Machine-learning estimates for materials that may not exist (not simulated directly):

Compound & Functional & Electron Schottky barrier [eV] \\
\hline
Ga$_2$O$_3$(11$\bar{2}$0) (corundum structure) covered by Ni(001) & ML-r2SCAN+rVV10 with HSE06 band edges & 0.88 \\
Hf(0001) on Sn-ended SrSnO3(010) (orthorhombic perovskite structure) & ML-r2SCAN+rVV10 with HSE06 band edges & 0.08 \\
BN(0001) (layered boron nitride structure) covered by Ta(110) & ML-r2SCAN+rVV10 with HSE06 band edges & 3.27 \\
Hf-terminated SrHfO$_3$(101) (orthorhombic perovskite type) covered by Cu(111) & ML-r2SCAN+rVV10 with HSE06 band edges & 2.67 \\
SiC(110) (zinc blende structure) covered by Ta(110) & ML-r2SCAN+rVV10 with HSE06 band edges & 0.51 \\
SrO-terminated SrTiO$_3$(001) (cubic perovskite type) covered by Ni(111) & ML-r2SCAN+rVV10 with HSE06 band edges & 0.99 \\
Li$_3$PO$_4$(110) (lithiophosphate type) covered by Co(0001) & ML-r2SCAN+rVV10 with HSE06 band edges & 4.71 \\
Y$_2$SiO$_5$($\bar{1}$11) (X2 oxyorthosilicate type) covered by Os(0001) & ML-r2SCAN+rVV10 with HSE06 band edges & 3.27 \\
In$_2$O$_3$(0001) (corundum structure) covered by CuZn(110) & ML-r2SCAN+rVV10 with HSE06 band edges & -0.27 \\
Al(001) on ZrO2(111) (baddeleyite structure) & ML-r2SCAN+rVV10 with HSE06 band edges & 0.95 \\
LiYF$_4$(101) (scheelite type) covered by V(110) & ML-r2SCAN+rVV10 with HSE06 band edges & 3.41 \\
Sc$_2$O$_3$(110) (bixbyite type) covered by Tl(0001) & ML-r2SCAN+rVV10 with HSE06 band edges & 2.16 \\
HfO$_2$(001) (baddeleyite structure) covered by TiN(001) & ML-r2SCAN+rVV10 with HSE06 band edges & 1.23 \\
LaOBr(001) (matlockite type) covered by Sb(0001) & ML-r2SCAN+rVV10 with HSE06 band edges & 1.75 \\
Ti-terminated CaTiO$_3$(010) (orthorhombic perovskite type) covered by Nb(110) & ML-r2SCAN+rVV10 with HSE06 band edges & 0.25 \\
Au(111) on LaAlO3(10−10) (rhombohedral perovskite structure) & ML-r2SCAN+rVV10 with HSE06 band edges & 2.56 \\
Pt3Sn(111) on LaScO3(100) (orthorhombic perovskite structure) & ML-r2SCAN+rVV10 with HSE06 band edges & 3.02 \\
SiC(10$\bar{1}$0) (4H structure) covered by Cr(110) & ML-r2SCAN+rVV10 with HSE06 band edges & 1.51 \\
Nb$_2$O$_5$(110) (B-type pentoxide type) covered by CuAu(101) & ML-r2SCAN+rVV10 with HSE06 band edges & 1.39 \\
SnO$_2$(100) (rutile type) covered by Rh(111) & ML-r2SCAN+rVV10 with HSE06 band edges & 0.20 \\
TiO$_2$(101) (rutile structure) covered by Pt(111) & ML-r2SCAN+rVV10 with HSE06 band edges & 0.93 \\
YVO$_4$(100) (zircon type) covered by La(001) & ML-r2SCAN+rVV10 with HSE06 band edges & 0.20 \\
SrMoO$_4$(112) (scheelite type) covered by Os(0001) & ML-r2SCAN+rVV10 with HSE06 band edges & 1.23 \\